Estimated by a model fitted to DFT

Crystal	Functional	Remark	Work of separation [J/m²]
OsB2(210) with a Pt3Sn(111) overlayer	surrogate r²SCAN+rVV10	this method has passed no lab check, and failed one on pairs that react	3.06
K2SnCl6(110) [Fm-3m] with an Yb(111) [Fm-3m] overlayer	surrogate r²SCAN+rVV10	this method failed a lab check: work of separation	1.87
P6/mmm YSi2(10-11) on R-3 ZnSnF6(01-12)	surrogate r²SCAN+rVV10	this method failed a lab check: work of separation	0.63
La3TaO7(001) [Cmcm] with a BaMoO3(100) [Pm-3m] overlayer	surrogate r²SCAN+rVV10	this method failed a lab check: work of separation	1.76
YN(100) [Fm-3m] with a BaSnF6(01-12) [R-3] overlayer	surrogate r²SCAN+rVV10	-	0.7
Cu2WS4(001) [I-42m] with a ThGe(100) [Fm-3m] overlayer	surrogate r²SCAN+rVV10	this method failed a lab check: work of separation	0.62
RbCaF3(110) [Pm-3m] with a ZrTe(10-11) [P-6m2] overlayer	surrogate r²SCAN+rVV10	this method failed a lab check: work of separation	1.03
Zr2InN(10-10) [P63/mmc] with a RuO2(110) [P42/mnm] overlayer	surrogate r²SCAN+rVV10	-	2.92
NbIr(110) [P4/mmm] with a Zr2InN(0001) [P63/mmc] overlayer	surrogate r²SCAN+rVV10	-	5.01
Ccce AuSn4(010) on P4/mmm TaRu(101)	surrogate r²SCAN+rVV10	-	2.58
I4/mcm Fe2B(001) on Pnma Cr3C(011)	surrogate r²SCAN+rVV10	-	5.15
GeO2(10-11) [P3121] with a KI(100) [Fm-3m] overlayer	surrogate r²SCAN+rVV10	-	0.44